Machine-learning estimates, not calculations

Q: What does surrogate r2SCAN+rVV10 give for Ti3B4(001)/Ba2ZnSb2(110) (remark: this method failed a lab check: work of separation)?
A: The interfacial work of separation is 1.01 J/m².

Q: What does surrogate r2SCAN+rVV10 give for hexagonal Si3N4(10-10)/TlBiTe2(0001)?
A: The interfacial work of separation is 0.62 J/m².

Task: estimate the surrogate r2SCAN+rVV10 result for P6322 Ni3N(10-11) on Cmcm HfSi2(001).
Answer: interfacial work of separation 4.45 J/m²

Task: estimate the surrogate r2SCAN+rVV10 result for Cs2PtCl6(110)/tetragonal HfO2(100).
Answer: interfacial work of separation 0.42 J/m²

Q: What does surrogate r2SCAN+rVV10 give for HfB2(11-20)/LaSF(101) (remark: this method failed a lab check: work of separation)?
A: The interfacial work of separation is 1.73 J/m².

Task: estimate the surrogate r2SCAN+rVV10 result for a Cd(0001) coating on K-terminated KMgF3(001) (remark: this method failed a lab check: a work of adhesion's change between two substrates).
Answer: interfacial work of separation 0.25 J/m²

Q: What does surrogate r2SCAN+rVV10 give for IrO2(100)/ThSe(100)?
A: The interfacial work of separation is 4.45 J/m².

Q: What does surrogate r2SCAN+rVV10 give for Ta6S(100)/Mo(110)?
A: The interfacial work of separation is 4.53 J/m².

Q: What does surrogate r2SCAN+rVV10 give for IrGe4(0001)/Cr3Si(100)?
A: The interfacial work of separation is 3.86 J/m².

Q: What does surrogate r2SCAN+rVV10 give for AlGaAs2(100) [zincblende (110)]/LaTaO4(100)?
A: The interfacial work of separation is 1.25 J/m².

Q: What does surrogate r2SCAN+rVV10 give for Al(100)/ZnP2(001) (remark: this method failed a lab check: work of separation)?
A: The interfacial work of separation is 0.96 J/m².

Q: What does surrogate r2SCAN+rVV10 give for an Ag(001) coating on corundum-structured Ga2O3(0001) (remark: this method failed a lab check: a work of adhesion's change between two substrates)?
A: The interfacial work of separation is 1.06 J/m².